Machine-learning estimates for materials that may not exist:

ML-r2SCAN+rVV10 run on Na2SnTe2Se (Cmc21), (110) surface finished: surface energy = 0.28 J/m²
ML-r2SCAN+rVV10 run on C19H16F4O (P-1) finished: mean electron effective mass = 7.3 electron masses
ML-r2SCAN run on Ba4MnGa2Te6F4 (Cmce), at 300 K finished: isotopically pure lattice thermal conductivity = 1.18 W/(m K)
ML-HSE06 + SOC run on Al0.9375Ga0.0625As0.5P0.5/In0.1875Al0.8125P on GaP(001) (remark: this method failed a lab check) finished: hole barrier from the first layer into the second = 0.23 eV
ML-r2SCAN run on Li4Ge (P213) finished: electronic permittivity by r2SCAN = 15.2
ML-r2SCAN+rVV10 with HSE06 band edges run on Fm-3m HgF2(111) on P42/nmc ZrO2(101) finished: valence offset (film less substrate) = -0.86 eV
ML-r2SCAN+rVV10 run on bilayer AcI3 (remark: this method failed a lab check) finished: work of separation = 0.207 J/m²
ML-r2SCAN run on Sr5Mg15Cu6Bi4 (R3), neutral V_Mg, Mg-rich finished: formation energy = 0.51 eV